Machine-learning estimates, not calculations

| Crystal | Functional | Work of separation [J/m^2] |
|---|---|---|
| Cmc21 Mg2PN3(100) on R-3m Ba3P2O8(0001) | ML-predicted r2SCAN+rVV10 | 0.7 |
| KCl(100)/CuSbS2(001) | ML-predicted r2SCAN+rVV10 | 0.2 |